Formula, Space group, System, Method, Work function [eV]
Zr2Ni3Al, R-3m, (10-17) surface, ML-DFT-r2SCAN, 3.7